Machine-learning estimates, not calculations

Compound, Symmetry, System, Functional, Remark, Result
monoclinic HfO2, No. 14, Fe_Hf-H_i, ML-HSE06, -, association energy for Fermi level at the host's own trapped hole's level (> 0 is attractive) -0.09 eV
4H-SiC, -, C_i-Cu_i, surrogate HSE06, shallow levels aren't counted, E(0/-) - E_VBM 2.07 eV